Estimates, from a fitted model

For each compound: ML-estimated volume per atom [Å³]; ML-estimated temperature of fusion [K]; ML-estimated compression modulus [gigapascals]; ML-estimated shear modulus [GPa]; ML-estimated formation energy [eV/atom]
NaFe₁.₃₉V₀.₆₁PO₁₂S₂ | 12.32, 1000, 53, 35.1, -1.92
YbGe3 | 19.58, 1100, 75, 45.1, -0.45
KNaAl2V2O9 | 13.49, 1300, 61, 36.1, -2.76
Mg₄Rb₆C₆O₁₉ | 13.33, 1100, 51, 26.7, -2.19
AlMgLi₂F₇ | 10.54, 1100, 78, 41.2, -3.68
Rb3BaYAs4O14 | 17.24, 1300, 47, 24.6, -2.23
Al₃ScBr₁₂ | 33.4, 490, 9, 4.73, -1.51
cubic Al₃Ba₂TmO₈ [Pn-3m] | 15.28, 2100, 100, 48.6, -3.51
CrH₆O₆S₂N₄ | 10.41, 550, 22, 13.4, -0.70
Ti₃AsC | 13.75, 2200, 160, 89, -0.97
tetragonal PdPr₂BaS₅ [P4/mbm] | 23.5, 1800, 68, 33.3, -1.95
MgNdCsSe₃ | 31.9, 1500, 25, 14.8, -1.81
KPrSe₃Zn | 28.5, 1400, 28, 16.4, -1.59
TbTi12Pb6 | 19.78, 1700, 100, 46.3, -0.30
NiGdTeBr₃ | 28.2, 990, 24, 12.7, -1.31
Sr₈NiTb₂ | 45.0, 880, 16, 7.1, -0.03
Ni₂Li₂B₁₂O₂₁ | 8.81, 1300, 110, 67, -2.51
TaRbSe₂O₉ | 16.06, 1100, 26, 20.1, -1.62
KVSeF3 | 18.18, 850, 25, 13.2, -2.54
NiCuF₄ | 11.14, 1200, 90, 38.1, -2.09
PdTlDySe₂S₂ | 23.9, 1100, 41, 17.2, -0.98
Hg₂AgIO₂ | 21.6, 830, 43, 12.6, -0.45
Zn₂ClO | 17.04, 1000, 48, 20.1, -1.45
FeRb₃O₃ | 20.3, 1100, 40, 13.9, -1.64